Learned estimates of DFT results for real and hypothetical materials:

ML-r2SCAN+rVV10 run on sodium(110) [Im-3m]/barium hydride iodide (001) [P4/nmm] junction (remark: this method failed a lab check) finished: W_sep = 0.2 J/m²
ML-r2SCAN+rVV10 run on sodium bifluoride (01-12) [R-3m]/scandium monogermanide (010) [Cmcm] junction (remark: this method failed a lab check) finished: W_sep = 0.8 J/m²
ML-r2SCAN+rVV10 run on Mo2GaC(0001) [P63/mmc]/samarium oxysulfide (01-11) [P-3m1] junction (remark: this method failed a lab check) finished: W_sep = 1.8 J/m²
ML-r2SCAN+rVV10 run on I41/a CaMoO4(001) on P63mc BeO(10-10) (remark: this method failed a lab check) finished: W_sep = 0.9 J/m²